| formula | symmetry | system | method | remark | result |
|---|---|---|---|---|---|
| AgGaS2 (AGS) | I-42d | Mg_Ga, defect formation energy minimized over growth conditions | ML-r2SCAN with HSE06 band edges | further charges may be stable | defect formation energy at mid-gap 0.2 eV |
| monolayer GaTe on Ti3C2Cl2 | - | - | ML-r2SCAN+rVV10 with HSE06 band edges | this method failed a lab check | electron barrier height 1.0 eV |
| Co2HfAl | I4/mmm | (112)-oriented surface | ML-BEEF-vdW, on RPBE's structures | - | ΔE_ads of H* (DFT, BEEF-vdW) -0.7 eV |
| Ni2InTaO6 | P21/m | - | ML-r2SCAN+U | - | average electron effective mass 0.7 m0 |
| CaCd2O3 | Pm-3m | - | ML-r²SCAN | - | ε_inf 5.0 |
| SnP12Ru9Au3 | Pnma | - | ML-r2SCAN+rVV10 | - | shear modulus 87 GPa |
| hexagonal WN (0001) contact on perovskite NdGaO3 (001) | - | - | ML-r2SCAN+rVV10 with HSE06 band edges | this method failed a lab check; 4f levels left out | electron barrier height 1.9 eV |
| TiCu/GaN (10-10) interface | - | - | ML-r²SCAN | - | interface energy per unit area -0.5 J m-2 |
| TiCo5Al4 | P4/mmm | - | ML-r²SCAN | - | bulk modulus B 174 GPa |
| Mn (manganese metal) | P4132 | S at infinite dilution | ML-r²SCAN | - | dissolution energy from the elemental solute -0.5 eV |
| PdCu2Zn6 | P-62m | - | ML-r²SCAN | - | enthalpy of formation -0.2 eV atom⁻¹ |
| SrS2 (strontium disulfide) | P63/mmc | (0001)-oriented surface | ML-r2SCAN+rVV10 | - | E_vac − E_VBM 6.0 eV |
| Pt/ZnO (0001) interface | - | - | ML-r²SCAN | - | interface energy per unit area 1.4 J m-2 |
| Hf3PtN | Cmcm | - | ML-r²SCAN | - | predicted bandgap 0.0 eV |
| Rb2MgSn2Ge3Se8 | P-1 | - | ML-r2SCAN+rVV10 | - | bulk modulus B 23 GPa |
| SrIrGa4 | P1 | - | ML-r²SCAN | - | plasma energy 3.4 eV |
| CuNiSbS3 | P212121 | Mg_Cu | ML-HSE06 | further charges may be stable | charge-state transition level (0/+1) referenced to the VBM 1.2 eV |
| Na2GdF5 | Pnma | (101)-oriented surface | ML-r²SCAN | - | E_vac − E_VBM 7.7 eV |
| MgMn2S4 | I41/amd | - | ML-r²SCAN | - | shear modulus 23 GPa |
| AlSbTeS2 | Cmc21 | - | ML-r²SCAN | without LO-TO splitting | top zone-centre optical mode 469 1/cm |
| La3CoNi | C2/m | - | ML-r²SCAN | - | plasma energy 2.2 eV |
| amorphous Ge30As11Se59 | - | - | ML-r2SCAN+D3 | a learned potential made the glass | energy of formation -0.1 eV atom⁻¹ |
| amorphous Bi51Zn49 oxide | - | - | ML-r²SCAN | a learned potential made the glass | static dielectric constant 20 |
| Ca3AuAl2 | P4/mmm | - | ML-r²SCAN | - | plasma energy 5.5 eV |
| Ruddlesden-Popper K3Zn2F7 | - | S_F | ML-r2SCAN with HSE06 band edges | further charges may be stable | charge-state transition level (0/+1) referenced to the VBM 1.8 eV |
| Mg2NiPt | Fm-3m | (110)-oriented surface | ML-r²SCAN | - | workfunction 4.2 eV |
| Rb2AgNpS4 | Cm | - | ML-HSE06 | - | predicted bandgap 1.1 eV |
| monolayer MoSSe (Se side down) on a MoSi2 (110) electrode | - | - | ML-r2SCAN+rVV10 | - | energy per unit area to separate the interface into unrelaxed slabs 0.8 J m-2 |
| CsYCr2O8 | P-3 | - | ML-HSE06 | - | predicted bandgap 4.1 eV |
| SrIn2AsP | P-3m1 | - | ML-r2SCAN+rVV10 | - | predicted bandgap 0.4 eV |
| Ta(110) on GeO2(100) (rutile structure) | - | - | ML-r2SCAN+rVV10 with HSE06 band edges | - | electron barrier height 0.1 eV |
| MgNp2VAs2O12 | P-1 | - | ML-r2SCAN+U and HSE06 | - | static εr 12 |